Crystal; Space group; System; Functional; Remark; Result
ZnBe4Te5; No. 36; Te(Zn), in the growth regime where the defect forms most readily; ML-r2SCAN+rVV10 with HSE06 band edges; further charges may be stable; defect formation energy with E_F halfway between the VBM and CBM 2.5 eV
melilite-type Ba2MgGe2O7; -; K(Ba), in the growth regime where the defect forms most readily; ML-r2SCAN with HSE06 band edges; further charges may be stable; defect formation energy with E_F halfway between the VBM and CBM 0.4 eV
KCuS; No. 62; Ga(Cu), in the growth regime where the defect forms most readily; ML-r2SCAN+rVV10 with HSE06 band edges; further charges may be stable; defect formation energy with E_F halfway between the VBM and CBM 2.3 eV
SrSn(PO4)2; No. 15; Cl(O), in the growth regime where the defect forms most readily; ML-r2SCAN with HSE06 band edges; further charges may be stable; defect formation energy with E_F halfway between the VBM and CBM 1.2 eV
Hg2SiS4; No. 121; Ho(Hg), in the growth regime where the defect forms most readily; ML-r2SCAN with HSE06 band edges; further charges may be stable; defect formation energy with E_F halfway between the VBM and CBM 0.5 eV
SrCu2CS4; No. 154; Cu(Sr), in the growth regime where the defect forms most readily; ML-r2SCAN with HSE06 band edges; further charges may be stable; defect formation energy with E_F halfway between the VBM and CBM 0.8 eV
Bi6TeO12; No. 148; Pt(O), in the growth regime where the defect forms most readily; ML-r2SCAN+rVV10 with HSE06 band edges; further charges may be stable; defect formation energy with E_F halfway between the VBM and CBM 4.1 eV
ordered Cd0.75Hg0.25Te; No. 215; Li(Cd), in the growth regime where the defect forms most readily; ML-r2SCAN+rVV10 with HSE06 band edges; further charges may be stable; defect formation energy with E_F halfway between the VBM and CBM 0.3 eV
ZnS; No. 186; As(S), in the growth regime where the defect forms most readily; ML-r2SCAN with HSE06 band edges; further charges may be stable; defect formation energy with E_F halfway between the VBM and CBM 0.7 eV
MgSe; P63mc; interstitial Mg, in the growth that favours it most; ML-r2SCAN with HSE06 band edges; further charges may be stable; defect formation energy with E_F halfway between the VBM and CBM 0.3 eV
CuCd2GaTe4; No. 121; Ti(Ga); an ML model of the study of a defect (r2SCAN, against HSE06's band edges); further charges may be stable; mid-gap defect formation energy in the most favourable chemical-potential limit 1.0 eV
Ag2SnTe2S; Cmc21; F on Te's site, in the growth that favours it most; ML-r2SCAN+rVV10 with HSE06 band edges; further charges may be stable; defect formation energy with E_F halfway between the VBM and CBM 1.1 eV